Surrogate-model predictions

We ran ML-estimated r2SCAN+rVV10 on KErTe2(0001) (R-3m) on RbLuS2(10-14) (R-3m) and found that its ideal work of separation is 0.4 J/m^2. We ran ML-estimated r2SCAN+rVV10 on NbGe2(0001) (P6_222) on MoO2(101) (P4_2/mnm) and found that its ideal work of separation is 2.1 J/m^2. When Re(10-11) (P6_3/mmc) on W5Si3(101) (I4/mcm) is calculated with ML-estimated r2SCAN+rVV10, the ideal work of separation is 5 J/m^2. We ran ML-estimated r2SCAN+rVV10 on I-4 Ni3P(110) on Pnma YF3(010) (remark: this method failed a lab check: work of separation) and found that its ideal work of separation is 0.4 J/m^2.